Estimates for ideal, clean interfaces

1. YN (100) on a RbErO₂ (0001) substrate: estimated r2SCAN+rVV10 W_sep 0.21 J m⁻²
2. CoSi (110)/Re (0001) interface: estimated r2SCAN+rVV10 (remark: this method has passed no lab check, and failed one on pairs that react) W_sep 4.09 J m⁻²
3. PbO (001)/TiAl (101) interface: estimated r2SCAN+rVV10 (remark: this method failed a lab check: a work of adhesion's change between two substrates) W_sep 0.59 J m⁻²
4. YSi (111) on a HoMg (110) substrate: estimated r2SCAN+rVV10 W_sep 1.97 J m⁻²